A machine-learned model estimated all of the following values to approximate the stated functional; they are not calculations or measurements. Some random noise has been added.

With exchange and correlation described by ML-estimated HSE06, the neutral-pair binding energy (positive when the pair is more stable than its separate neutral parts) for one O atom adsorbed on the sheet next to one Zn atom adsorbed on the sheet in monolayer WSe2 is 1.2 eV.
Modelling a single B atom replacing Ga in the first coordination shell of the Mg_Ga substitutional defect in zinc-blende GaSb (remark: all defects neutral) with ML-estimated HSE06, one finds that the defect-pair binding energy is 0.4 eV.
We report the ML-estimated r2SCAN+rVV10 film-substrate work of separation (including relaxation, with the impurity remaining on the surface where it is more stable) for Nb(110) on Ta-ended CuAl2-type Ta2B(001) with B at a dose of 6.0e14 cm^-2 trapped beneath the film (remark: this method has passed no lab check, and failed one on pairs that react) as 4.6 J/m².
Q: What is the ML-estimated r2SCAN+rVV10 relaxed work of separation (cost per unit area of detaching the film, with the impurity on the more favourable face) for the Ta(110)/MoSi2(001) (molybdenum disilicide structure) interface after the addition of 6.5e14 H atoms per square centimetre (remark: this method has passed no lab check, and failed one on pairs that react)? A: about 3.8 J/m².
The ML-estimated r2SCAN value of the relaxed work of adhesion for K(110) bonded to rock salt-type MgO(110) with Cl at a coverage of 2.17 ML in between (remark: not checked against measurements) is about 0.11 J/m².
The ML-estimated r2SCAN+rVV10 value of the separation energy per unit area (after relaxation, impurity kept on the side that minimizes the energy) for the Au(001)/baddeleyite-type HfO2(111) interface with an amount of H equivalent to 0.58 ML (remark: this method failed a lab check: a work of adhesion's change between two substrates) is 0.6 J/m2.
System: a single vanadium interstitial in the first coordination shell of the As_O substitutional defect in SiO2; functional: ML-estimated HSE06; binding energy (drop in energy from two distant neutral defects to one neutral pair): about 4.9 eV.
The short answer is that the ML-estimated HSE06 pair binding strength (energy by which the neutral pair lies below its separate neutral constituents) for GeO2 (P3121) containing the Ni interstitial and the Fe_i defect as nearest neighbours is 1.6 eV.
We consider Be at a site normally held by Si immediately neighbouring the Ru-on-Si substitution in SiGe, ordered as zinc blende (the real alloy is random) (remark: all defects neutral), for which the ML-estimated HSE06 defect-pair binding energy is about 0.26 eV.
Entry for the Cu(001)/zircon-type HfSiO4(101) interface after the addition of Cl at 0.17 monolayer coverage (remark: not checked against measurements): ML-estimated r2SCAN work of separation after relaxation = 0.50 J/m².
If ML-estimated HSE06 is used for the complex formed when a single Al interstitial joins the Be4V complex in Ge (Fd-3m), the resulting trap binding energy (last interstitial only, all species neutral, positive if trapped) is 2.9 eV.
For a system consisting of an overlayer of Cr(110) on A-type sesquioxide-type La2O3(0001) with Cr at 2/3 monolayer coverage at the buried interface (remark: not checked against measurements), the ML-estimated r2SCAN relaxed separation work is about 2.1 J/m².
The ML-estimated r2SCAN prediction for the segregation energy (final minus initial energy as the dopant leaves the semiconductor interior for the best interface site) of a single B atom replacing Si at the SiGe(110) face beneath a layer of Sn (remark: an idealized interface) is -0.3 eV.
The table lists the ML-estimated r2SCAN segregation energy (dopant energy at the best interface site minus that inside the semiconductor) for amorphous Ta0.8B0.2O2.3 on Si3Ge(001) with one O atom in an interstitial position at the interface (remark: an idealized interface; a learned potential made the glass) as -1.5 eV.
